Learned estimates of DFT results for possibly hypothetical materials

| crystal | symmetry | case | functional | remark | result |
|---|---|---|---|---|---|
| (110)-oriented PtTi₂O₆ surface | C2/c, no. 15 | from the bulk band edges | ML-r²SCAN | - | IP 7.10 eV |
| amorphous SiO₂/HfO₂ stack with an oxide layer whose cations are 50% terbium and 50% zirconium | - | - | ML-r²SCAN | a learned potential made the glass; this method failed a lab check; the HfO2 is largely crystalline | ΔVth -0.247 V |
| Y₄LaTe₄ | P2/m, no. 10 | - | ML-r²SCAN | - | free-carrier plasma frequency 2.79 eV |
| P4/mmm MnGa(001) on P-3m1 SrZn2P2(10-11), fit 3 | - | - | ML-r²SCAN+rVV10 with HSE06 band edges | this method failed a lab check | electron barrier height 0.50 eV |
| Al₂Mg | Pma2, no. 28 | - | ML-r²SCAN | - | ΔHf 0.01 eV atom⁻¹ |
| BaP₂O₆ | P3̄1m, no. 162 | - | ML-r²SCAN | - | predicted band-gap energy 5.85 eV |
| R-3m PtCoO2(01-12) on P43212 SiO2(001) | - | - | ML-r²SCAN+rVV10 | this method failed a lab check | work of separation (WoS) 2.00 J m-2 |
| (112̄2)-oriented Ti₁₂ON₂ surface | P312, no. 149 | - | ML-r²SCAN | - | vacuum work function 3.76 eV |
| Al | Fm-3m | dilute La solute | ML-r²SCAN | - | E_sol relative to the pure solute element 0.45 eV |
| KO₄ | Immm, no. 71 | - | ML-r²SCAN+rVV10, quasi-harmonic to first order | - | r2SCAN-calculated average linear thermal expansivity at room temperature 37.3 ×10⁻⁶ K⁻¹ |
| fcc Ag(100)/trigonal TiSe₂(0001) interface | - | - | ML-r²SCAN+rVV10 | this method failed a lab check | work of separation (WoS) 1.01 J m-2 |
| MgWO₄·H₂O | Pnma, no. 62 | - | ML-HSE06 | - | predicted band-gap energy 6.54 eV |